A fitted model's guesses for materials that may not exist (not calculations):

| Compound | Space group | Case | Method | Remark | Result |
|---|---|---|---|---|---|
| monoclinic Ba-Ir-Ni compound Ba5Ir2Ni5 | C2/m | - | ML-r²SCAN | - | ΔHf -0.03 eV per atom |
| HfN on InGaP2(001) | - | - | ML-r²SCAN | - | γ_int 1.06 J/m^2 |
| 30.9Al2O3-55ZnO-10.7SiO2-3.4P2O5 glass (mol%) | - | - | ML-r²SCAN+rVV10 | a learned potential made the glass | modulus of elasticity in tension 107 GPa |
| tetragonal La-Ag-Ga compound La3Ag2Ga | P4/mmm | - | ML-r²SCAN | - | shear modulus of elasticity 19.2 GPa |
| cubic Nb-Ru-Pd compound Nb6RuPd | Pm-3 | - | ML-r²SCAN+rVV10 | - | shear modulus of elasticity 92 GPa |
| 31GeO2·26TiO2·22ZrO2·21HfO2 glass | - | - | ML-r²SCAN with HSE06's shift | a learned potential made the glass; this method failed a lab check | estimated optical band gap Eg from the Tauc plot 4.48 eV |
| 2L-Ta2NiSe6 | - | - | ML-r²SCAN+rVV10 | this method failed a lab check | separation work 0.336 J/m^2 |
| Sc3Co2 | R-3m | - | ML-r²SCAN | - | shear modulus of elasticity 34.9 GPa |
| Al0.875Ga0.125As0.875P0.125/Zn0.1875Mg0.8125S0.9375Te0.0625 heterostructure grown on Ge(110) | - | - | ML-HSE06+SOC | this method failed a lab check | CBO (second layer relative to the first layer) 0.09 eV |
| Al0.25Ga0.75As0.75Sb0.25/Al0.8125Ga0.1875As0.25Sb0.75 heterostructure grown on GaSb(001) | - | - | ML-HSE06+SOC | this method failed a lab check | VBO (first layer relative to the second layer) 0.17 eV |
| trigonal rubidium sodium actinium fluoride (RbNa2Ac3F12) | P3 | (0001) face | ML-r²SCAN | - | surface energy γ 0.43 J/m^2 |
| La2Nd4Y3Cl3O12 | P-1 | - | ML-r²SCAN+U | - | ΔHf -3.63 eV per atom |
| monoclinic Sc-Zr compound Sc3Zr2(001) surface | C2/c | - | ML-r²SCAN | - | work function 3.55 eV |
| rhombohedral tungsten sulfide (WS2) | R3m | F atom occupying a S lattice site | ML-HSE06 | further charges may be stable | charge-state transition level (0/-1) referenced to the VBM 1.36 eV |
| 1L-PdS2 contacted by Fe(110) | - | - | ML-r²SCAN+rVV10 with HSE06 band edges | this method failed a lab check | n-SBH 0.92 eV |
| 88ZrO2·12SrO glass | - | - | ML-r²SCAN+rVV10 | a learned potential made the glass | modulus of elasticity in tension 125 GPa |
| monoclinic hafnium zinc nickel oxide (Hf2Zn9Ni4O22) | P21/c | temperature: 300 K | ML-r²SCAN+U | - | isotopically pure lattice thermal conductivity 3.4 W m-1 K-1 |
| monoclinic AgGaGe2O6 | C2/c | - | ML-r²SCAN | - | hole effective mass 7.7 m_e |
| cubic Be2Ni4Pt4SiV2 | Fm-3m | - | ML-r²SCAN | - | bulk resistivity at room temperature 64 uOhm cm |
| K0.5Na0.5Nb0.5Sb0.5O3/Sr0.5Ca0.5Zr0.5Hf0.5O3 heterostructure grown on NaTa0.5Sb0.5O3(001) | - | - | an ML model of a dielectric-dependent hybrid+SOC | this method failed a lab check | VBO (first layer relative to the second layer) -0.25 eV |
| BaBeO2 | P3121 | neutral O vacancy, O-rich | ML-r²SCAN | - | energy of formation 6.79 eV |
| 1L-PbI2 contacted by 1T-TaSe2 | - | - | ML-r²SCAN+rVV10 with HSE06 band edges | this method failed a lab check | n-SBH 0.73 eV |
| tetragonal nickel scandium oxide (NiSc2O4) | P4122 | (110) face | ML-r²SCAN | - | valence band maximum below the vacuum level 4.73 eV |
| Ta10As10Te39S41 glass | - | - | an ML model of a learned potential | - | ρ_mass 4.53 g/cm^3 |